Surrogate-model predictions for possibly hypothetical materials (not first-principles results)

orthorhombic MgNiSn (Pnma), neutral Sn monovacancy (VSn), tin chemical potential at its upper limit by ML-r2SCAN → ΔEf 2.00 eV
Ge/Si0.78125Ge0.21875 on Ge(110) by ML-HSE06 with spin–orbit coupling (remark: this method failed a lab check) → CBO (Si0.78125Ge0.21875 − Ge) -0.33 eV
LaSF (001) contacted by Mo (100), fit 2 by ML-r2SCAN+rVV10 with HSE06 band edges (remark: this method failed a lab check) → n-type barrier height -0.15 eV
tetragonal LuO4Pd2 (I4_1/a), neutral O monovacancy (VO), oxygen chemical potential at its upper limit by ML-r2SCAN → ΔEf 2.47 eV